Estimated by a model fitted to DFT

α-Al2O3, one W atom in place of a host Al atom with a single Li interstitial as its nearest neighbour by ML-estimated HSE06 (remark: shallow levels aren't counted) -> E_C − ε(+1/0) 2.28 eV
α-quartz SiO2, C_O-Nb_Si pair by ML-predicted HSE06 -> energy lowering upon pairing, C_O(0) + Nb_Si(0) → C_O–Nb_Si(0) 2.28 eV
anatase TiO2 (space group I41/amd), Cl_i-Fe_i complex by ML-estimated HSE06 -> binding energy (positive if they attract) (Fermi level at mid-gap) 0.06 eV
bixbyite In2O3 (space group Ia-3), first-neighbour pair formed by Se on the O sublattice and one Ca atom in place of a host In atom by ML-predicted HSE06 -> binding energy (positive if they attract) (Ca_In(-1) + Se_O(+6) → Ca_In–Se_O(+5)) 3.14 eV
β-Si3N4, nearest-neighbour pair of the Fe_Si substitutional defect and one H atom in an interstitial position by ML-predicted HSE06 -> complex binding energy, Fe_Si(-1) + H_i(0) → Fe_Si–H_i(-1) 2.06 eV
HfSiO4 (space group I41/amd), one N atom in an interstitial position next to substitutional Na on the Si site by ML-predicted HSE06 -> charge-neutral pair binding energy 4.16 eV
monoclinic ZrO2 (space group P21/c), Cl at an O site paired with W in place of one Zr atom by surrogate HSE06 (remark: shallow levels aren't counted) -> -1/-2 thermodynamic level (from VBM) 5 eV
Hf0.5Zr0.5O2 in hafnia's polar orthorhombic form, with Hf and Zr in alternate (001) planes, indium at a hafnium site paired with lanthanum on the hafnium site by estimated HSE06 -> binding energy for all-neutral constituents 0.93 eV
SiGe, ordered as zinc blende (the real alloy is random), 1NN complex of the O_Ge substitutional defect with substitutional Bi on the Si site by ML-estimated HSE06 (remark: shallow levels aren't counted) -> E_C − ε(+1/-1) 0.31 eV
litharge-type SnO, substitutional C on the O site with C occupying one O site as its nearest neighbour by ML-estimated HSE06 (remark: shallow levels aren't counted) -> location of ε(+4/+1) above the valence band edge 0.39 eV
wurtzite ZnO (space group P63mc), zirconium replacing a zinc atom beside substitutional fluorine on the oxygen sublattice by estimated HSE06 (remark: shallow levels aren't counted) -> +3/+1 level relative to the VBM 2.31 eV
bulk 2H-MoS2, first-neighbour pair formed by As at a site normally held by Mo and substitutional C on the S site by ML-HSE06 -> equilibrium binding energy at the valence band's top 0.68 eV
wurtzite GaN (space group P63mc), complex of one Mo atom in place of a host Ga atom and Fe at a site normally held by Ga at nearest-neighbour separation by surrogate HSE06 -> reaction energy gain for Fe_Ga(0) + Mo_Ga(+2) → Fe_Ga–Mo_Ga(+2) 0.19 eV
Ga2O3 (space group C2/m), migration of interstitial carbon, β-phase, charge +2 by ML-r2SCAN -> activation energy for migration 1.27 eV
Cu2O (space group Pn-3m), S in interstitial configuration carrying total charge 0, cuprite by estimated r2SCAN -> activation energy for migration 0.52 eV
zinc-blende InP, O occupying one P site next to substitutional Cu on the In site by surrogate HSE06 (remark: shallow levels aren't counted) -> transition level above valence band (0/-1) 0.18 eV
crystalline InGaZnO4, with Ga and Zn ordered in rows, Al on In's site next to Re on Zn's site by surrogate HSE06 (remark: shallow levels aren't counted) -> location of ε(+3/+2) above the valence band edge 1.71 eV
4H-SiC, substitutional Mg on the C site adjacent to F occupying one C site by ML-HSE06 (remark: shallow levels aren't counted) -> 0/-1 level relative to the VBM 1.91 eV
MgO (space group Fm-3m), vacancy-assisted Fe on Mg sites (with V_Mg) in charge state +1, rock-salt by ML-r2SCAN -> migration barrier 2.74 eV
rhombohedral LaAlO3, mobile interstitial Br [-1] by surrogate r2SCAN -> hopping barrier for long-range diffusion 1.19 eV
C (space group Fd-3m), vacancy-mediated F diffusion, diamond-cubic, on C's site, paired with a vacancy of C, charge -1 by ML-r2SCAN -> hopping barrier for long-range diffusion 5.01 eV
tetragonal SrTiO3 (space group I4/mcm), Y atom occupying a Ti site paired with an extra, interstitial Cu atom by surrogate HSE06 (remark: shallow levels aren't counted) -> transition level above valence band (+1/0) 1.64 eV
GaP (space group F-43m), interstitially diffusing Ca, q = +2, zinc-blende by estimated r2SCAN -> migration energy 1.46 eV
monoclinic HfO2, Li interstitial and an interstitial F atom side by side by surrogate HSE06 (remark: shallow levels aren't counted) -> ε(0/-2) referenced to the valence band edge 5.68 eV
Si-I, nearest-neighbour configuration of the Pd_Si substitutional defect and one Te atom in place of a host Si atom by ML-estimated HSE06 -> charge-conserving binding energy for Pd_Si(0) + Te_Si(+1) → Pd_Si–Te_Si(+1) 1.34 eV
zinc-blende GaAs (space group F-43m), single Se atom replacing As immediately neighbouring Si occupying one Ga site by estimated HSE06 (remark: shallow levels aren't counted) -> position of the +2/0 level above the VBM 1.11 eV
hexagonal BN, Al on B's site next to interstitial Fe by ML-estimated HSE06 -> binding energy (attraction positive) for Al_B(-2) + Fe_i(0) → Al_B–Fe_i(-2) 1.5 eV
La2O3, Re on interstitial sites in charge state +1, hexagonal by ML-r2SCAN -> migration barrier 1.62 eV
wurtzite AlN, one Ga atom in place of a host Al atom and Cl substituting for N side by side by ML-estimated HSE06 -> binding energy of the pair in charge state 0 0.67 eV
CaF2 (space group Fm-3m), Zr on Ca moving with a neighbouring V_Ca with charge 0, fluorite-type by ML-r2SCAN -> migration barrier 3.03 eV
BeO, C interstitial in the +4 charge state, wurtzite by surrogate r2SCAN -> long-range migration barrier 2.34 eV
ZnTe (space group F-43m), B interstitial in charge state 0, zinc-blende by ML-estimated r2SCAN -> migration barrier 0.69 eV